Rough figures, taken from calculations and perturbed at random

formula  symmetry  case  functional  remark  result
Si2N2O (disilicon dinitride oxide)  Cmc2_1  (B_Si–F_O) defect complex  approximate DFT-HSE06  B_Si–F_O(-2) is lower with its parts further apart; the host may rearrange around B_Si–F_O(-2)  transition level above valence band (0/-2) 6.42 eV
ZB gallium(III) arsenide  -  (Sn_Ga–Te_As) defect complex  approximate DFT-HSE06  -  transition level above valence band (+2/0) 0.97 eV
m-zirconium oxide  -  (Ge_Zr–Ti_Zr) defect complex  approximate DFT-HSE06  -  transition level above valence band (+1/0) 0.68 eV
monoclinic hafnium dioxide  P2_1/c  (C_O–S_O) defect complex  approximate DFT-HSE06  a level of C_O–S_O may be missing  transition level above valence band (+2/+1) 2.57 eV
alpha-quartz SiO2  P3221  B on Si's site next to Sn on Si's site  approximate DFT-HSE06  the host may rearrange around B_Si–Sn_Si(-3); B_Si–Sn_Si(-3) may not be converged  transition level above valence band (-1/-3) 6.75 eV
α-gallium(III) nitride  -  (P_N–Ga_i) defect complex  approximate DFT-HSE06  -  transition level above valence band (+3/+1) 1.41 eV
InGaZnO4 (indium gallium zinc oxide)  P2/m  (Va_In–H_i) defect complex, ordered alloy  approximate DFT-HSE06  v_In–H_i(+2) can rearrange into a lower defect; the host may rearrange around v_In–H_i(+2); the host may rearrange around v_In–H_i(+1)  transition level above valence band (+2/+1) -0.01 eV
MgO (magnesia)  Fm-3m  (Li_Mg–Sc_Mg) defect complex  approximate DFT-HSE06  at or just beyond a band edge in HSE06  transition level above valence band (0/-1) 7.15 eV